Compound  Theory  Remark  Conduction band offset ΔE<sub>c</sub> (positive if lower in the first layer) [eV]
InP–Cd<sub>0.5625</sub>Mg<sub>0.4375</sub>S heterointerface (substrate: InP(001))  ML-HSE06 + spin-orbit coupling  this method failed a lab check  0.3
AlAs0.3125P0.6875/ZnS0.5Se0.25Te0.25 on GaP(110)  ML-HSE06 + spin-orbit coupling  this method failed a lab check  0.4
Si<sub>0.8125</sub>Ge<sub>0.1875</sub>–Al<sub>0.5625</sub>Ga<sub>0.4375</sub>As heterointerface (substrate: InP(001))  ML-HSE06 + spin-orbit coupling  this method failed a lab check  0.8
In0.6875Ga0.3125P/In0.125Al0.1875Ga0.6875As on GaAs(001)  ML-HSE06 + spin-orbit coupling  this method failed a lab check  0.1
Al<sub>0.9375</sub>Ga<sub>0.0625</sub>Sb–In<sub>0.1875</sub>Ga<sub>0.8125</sub>Sb heterointerface (substrate: AlP(001))  ML-HSE06 + spin-orbit coupling  this method failed a lab check  0.2
Zn<sub>0.375</sub>Cd<sub>0.625</sub>Se–MgS<sub>0.75</sub>Te<sub>0.25</sub> heterointerface (substrate: ZnS(001))  ML-HSE06 + spin-orbit coupling  this method failed a lab check  0.7
In<sub>0.0625</sub>Al<sub>0.5625</sub>Ga<sub>0.375</sub>Sb–Al<sub>0.625</sub>Ga<sub>0.375</sub>As<sub>0.4375</sub>Sb<sub>0.5625</sub> heterointerface (substrate: GaAs(001))  ML-HSE06 + spin-orbit coupling  this method failed a lab check  0.2
In<sub>0.25</sub>Ga<sub>0.75</sub>As–AlAs<sub>0.6875</sub>Sb<sub>0.3125</sub> heterointerface (substrate: GaAs(001))  ML-HSE06 + spin-orbit coupling  this method failed a lab check  0.3